Rough figures, taken from calculations and perturbed at random.

Within the approximate DFT-HSE06 approximation, the binding energy (positive if they attract) (between neutral defects) for La on Zr's site next to Ti on Zr's site in monoclinic ZrO2 (P21/c) takes the value 0.02 eV.
The approximate DFT-HSE06 data give the binding energy (positive if they attract) (between neutral defects) for Au on Si's site next to interstitial Na in diamond cubic Si (Fd-3m) as about 1.2 eV.
Question: For a Ga–N defect pair (GaSi–NO) in α-quartz silica, what is the binding energy (positive if they attract) (between neutral defects) in approximate DFT-HSE06? Answer: 1.6 eV.
Approximate DFT-HSE06 predicts the binding energy (positive if they attract) (between neutral defects) for a vacancy of S next to interstitial H in zinc-blende ZnS (F-43m) to be about 2.0 eV.
When a Hf–Hf defect pair (HfAl–HfAl) in alpha-alumina is treated with approximate DFT-HSE06, the binding energy (positive if they attract) (between neutral defects) is about 1.88 eV.
This section concerns a Sn–Sn defect pair (SnGa–SnGa) in beta-gallium oxide (C2/m), whose binding energy (positive if they attract) (between neutral defects) in approximate DFT-HSE06 is -0.6 eV.
The short answer is that the approximate DFT-HSE06 binding energy (positive if they attract) (between neutral defects) for an Ag–Al defect pair (AgZn–AlZn) in zincblende zinc sulfide is about 3.25 eV.
With the approximate DFT-HSE06 functional, the binding energy (positive if they attract) (between neutral defects) for an In–N defect pair (InZn–NO) in wurtzite zinc oxide (P63mc) works out to about 2.70 eV.
Note that the approximate DFT-HSE06 binding energy (positive if they attract) (between neutral defects) for a vacancy of Zn next to a vacancy of Zn in zinc-blende ZnSe (F-43m) (remark: v_Zn–v_Zn(0) can rearrange into a lower defect; the host may rearrange around v_Zn–v_Zn(0); v_Zn–v_Zn can rearrange into a lower defect) is about 1.3 eV.
Note on an As–Mg defect pair (AsN–MgGa) in wurtzite gallium nitride (remark: As_N–Mg_Ga can rearrange into a lower defect): binding energy (positive if they attract) (between neutral defects) with approximate DFT-HSE06 is about 0.90 eV.
The binding energy (positive if they attract) (between neutral defects) for a vacancy–H defect pair (V(O)–H(i)) in monoclinic zirconia (remark: the atom fills the vacancy), according to approximate DFT-HSE06, is 2.9 eV.
Going by approximate DFT-HSE06, the binding energy (positive if they attract) (between neutral defects) for O on S's site next to Ti on Mo's site in 2H-MoS2 (P63/mmc) should be about 0.35 eV.
Question: For a F–vacancy defect pair (FS–VMo) in molybdenite (molybdenum disulfide) (P63/mmc), what is the binding energy (positive if they attract) (between neutral defects) in approximate DFT-HSE06? Answer: 2.6 eV.
Property: binding energy (positive if they attract) (between neutral defects); system: a N–Zr defect pair (NO–ZrSc) in cubic scandium oxide; approximate DFT-HSE06 value: about 4.39 eV.
With approximate DFT-HSE06, the binding energy (positive if they attract) (between neutral defects) for P on Se's site next to interstitial H in 2H-WSe2 (P63/mmc) is about 2.69 eV.
